Estimates from a network trained on simulations for possibly hypothetical materials.

ML-r²SCAN+rVV10 with HSE06 band edges run on BeO(10-10) deposited on Ba2Nb2O7(010) [Cmc21] finished: valence band offset Ev(BeO) − Ev(Ba2Nb2O7) = 0.52 eV
ML-r²SCAN+rVV10 with HSE06 band edges run on SiB3(010) deposited on WS2(0001) finished: valence band offset Ev(SiB3) − Ev(WS2) = -0.77 eV
ML-r²SCAN+rVV10 with HSE06 band edges run on I-42m Cu2HgGeS4(001) on R-3m Ba2NF(10-14) finished: valence band offset Ev(Cu2HgGeS4) − Ev(Ba2NF) = -0.39 eV
ML-r²SCAN+rVV10 with HSE06 band edges run on Fm-3m PbS(110) on R-3m MgB9N(0001) finished: valence band offset Ev(PbS) − Ev(MgB9N) = 0.31 eV
ML-r²SCAN+rVV10 with HSE06 band edges run on AlPO4(0001) deposited on InP(111)B finished: valence band offset Ev(AlPO4) − Ev(InP) = -3.18 eV
ML-r²SCAN+rVV10 with HSE06 band edges run on GdGaO3(110) deposited on AlGaN2(100) [wurtzite (11-20)] (remark: 4f levels left out) finished: valence band offset Ev(GdGaO3) − Ev(AlGaN2) = -1.58 eV
ML-r²SCAN+rVV10 with HSE06 band edges run on I-42m Cu2ZnGeS4(110) on Pna21 BiInO3(010) finished: valence band offset Ev(Cu2ZnGeS4) − Ev(BiInO3) = 1.34 eV
ML-r²SCAN+rVV10 with HSE06 band edges run on CdP2(100) deposited on SrGeTeO6(11-22) finished: valence band offset Ev(CdP2) − Ev(SrGeTeO6) = 3.21 eV